{"compound": "AgAlGaPSe2", "space_group": "#194", "method": "ML-r2SCAN+rVV10", "estimated E_g (direct) [eV]": 0.86}
{"compound": "BaCaCrF7", "space_group": "#14", "method": "ML-r2SCAN+U", "estimated E_g (direct) [eV]": 4.20}
{"compound": "Cl6GdK2Li", "space_group": "#150", "method": "ML-r2SCAN+rVV10", "estimated E_g (direct) [eV]": 4.17}
{"compound": "Cr2Ti3Nb(SbO4)6", "space_group": "P1", "method": "ML-DFT-HSE06", "estimated E_g (direct) [eV]": 1.73}
{"compound": "GaI3", "space_group": "#14", "method": "ML-r2SCAN+rVV10", "estimated E_g (direct) [eV]": 2.55}
{"compound": "Ca3Th2PuP6", "space_group": "C2/m", "method": "ML-DFT-r2SCAN", "estimated E_g (direct) [eV]": 0.61}
{"compound": "CsInTe4Zr", "space_group": "#6", "method": "ML-r2SCAN+rVV10", "estimated E_g (direct) [eV]": 0.55}
{"compound": "Al3Be2Mn2Rh5S16", "space_group": "#10", "method": "ML-DFT-HSE06", "estimated E_g (direct) [eV]": 1.55}